## CaZn5Cl12 (P-3m1, no. 164)
ML-r²SCAN+U+rVV10 results
m_e*: 0.4 m₀

## Tl2PaCl6 (P42/mnm, no. 136)
ML-r2SCAN meta-GGA results
m_e*: 13 m₀

## CsRb5BaSi8O20 (P1)
ML-r2SCAN meta-GGA results
m_e*: 0.5 m₀

## Sr22UTaMn7O34 (C2/m, no. 12)
ML-r²SCAN+U results
m_e*: 5 m₀

## Ba4Ga2HfTeO12 (C2/m, no. 12)
ML-r2SCAN meta-GGA results
m_e*: 0.3 m₀

## Pr2Ti3O9 (Pmmn, no. 59)
ML-r2SCAN meta-GGA results
m_e*: 1.1 m₀

## Sr3Cu2H8 (R-3m, no. 166)
ML-r2SCAN meta-GGA results
m_e*: 0.6 m₀

## Tl3CaHgTa3O14 (R-3m, no. 166)
ML-r²SCAN+rVV10 results
m_e*: 0.3 m₀

## GdTl2PoTeI7 (P21, no. 4)
ML-r²SCAN+rVV10 results
m_e*: 1.1 m₀

## NaLa3In2Se8 (Cmc21, no. 36)
ML-r2SCAN meta-GGA results
m_e*: 0.4 m₀

## K2UOSe3 (Immm, no. 71)
ML-r²SCAN+rVV10 results
m_e*: 4 m₀

## FeCr2TeO8 (Cmmm, no. 65)
ML-r²SCAN+U results
m_e*: 3 m₀